monoclinic dirubidium molybdate (C2/m)
functional: ML-DFT (r2SCAN)
effective mass (holes): 6.7 mₑ

monoclinic H18 N4 O5 Si9 (P21)
functional: ML-r2SCAN+rVV10
effective mass (holes): 7.1 mₑ

trigonal Al2 As1 Ge1 K1 (P3m1)
functional: ML-r2SCAN+rVV10
effective mass (holes): 0.49 mₑ

trigonal Al1 As1 Ni1 O6 (P-31c)
functional: ML-r2SCAN+U
effective mass (holes): 2.92 mₑ

NpAs2S6 (P42/m)
functional: ML-r2SCAN+rVV10
effective mass (holes): 2.40 mₑ

orthorhombic Mg2 O3 Sr1 (Immm)
functional: ML-DFT (r2SCAN)
effective mass (holes): 1.31 mₑ

rhombohedral B2 O6 Sn1 Sr1 (R-3)
functional: ML-DFT (r2SCAN)
effective mass (holes): 3.7 mₑ

rhombohedral Ba3 Cr2 O6 (R-3c)
functional: ML-r2SCAN+U
effective mass (holes): 9.6 mₑ

BaBeB2PN5 (P3m1)
functional: ML-DFT (r2SCAN)
effective mass (holes): 1.12 mₑ

rhombohedral Co1 La3 O12 Te2 (R-3)
functional: ML-r2SCAN+U
effective mass (holes): 7.2 mₑ

monoclinic B1 Mn1 O5 (C2/c)
functional: ML-r2SCAN+U
effective mass (holes): 4.0 mₑ

monoclinic I5 Pb1 Tl1 (C2/m)
functional: ML-r2SCAN+rVV10
effective mass (holes): 1.10 mₑ

monoclinic H16C22SBr2N6O (C2)
functional: ML-r2SCAN+rVV10
effective mass (holes): 9.0 mₑ

triclinic C4H14MgN2O7 (P-1)
functional: ML-r2SCAN+rVV10
effective mass (holes): 11.9 mₑ

orthorhombic Ag1 In1 La2 S5 (Cmc21)
functional: ML-DFT (r2SCAN)
effective mass (holes): 1.26 mₑ

Cs2K3U2CrF15 (R-3)
functional: ML-r2SCAN+U+rVV10
effective mass (holes): 47 mₑ

rhombohedral Ag8 Hf7 S32 Sn7 (R3m)
functional: ML-DFT (r2SCAN)
effective mass (holes): 1.32 mₑ

monoclinic Ge3 O8 Zn2 (C2/m)
functional: ML-r2SCAN+U
effective mass (holes): 2.46 mₑ

tetragonal Fr1 Nb3 O10 Sr2 (P4/mmm)
functional: ML-DFT (r2SCAN)
effective mass (holes): 3.05 mₑ

tetragonal Cl4 Cr1 K1 Na1 O2 (P4/nmm)
functional: ML-DFT (r2SCAN)
effective mass (holes): 3.6 mₑ

Li2BeI4 (P21/c)
functional: ML-r2SCAN+rVV10
effective mass (holes): 2.19 mₑ

MgMnSb2Se4Br2 (C2/m)
functional: ML-r2SCAN+rVV10
effective mass (holes): 1.23 mₑ

monoclinic S6 Sn2 Tl2 U1 (C2/m)
functional: ML-r2SCAN+rVV10
effective mass (holes): 0.98 mₑ

tetragonal ordered La4Si4.5Sn0.5O16 (P42/m)
functional: ML-DFT (r2SCAN)
effective mass (holes): 8.8 mₑ